Estimates from a network trained on simulations for possibly hypothetical materials (not first-principles results)

Ag2InScTe4 in I-4, at a temperature of 300 K
functional: ML-r²SCAN+rVV10
off-diagonal contribution to lattice thermal conductivity in percent: 14.4

CuF12Ta2 in P-1
functional: ML-r²SCAN+rVV10
hole density-of-states effective mass: 16.1 m_e

Ca4Fe3MgO12 in P-1
functional: ML-r²SCAN+U
C66: 86.0 GPa

C24H30CdI4O10S2 in C2
functional: ML-r²SCAN+rVV10
elastic anisotropy (universal index): 1.85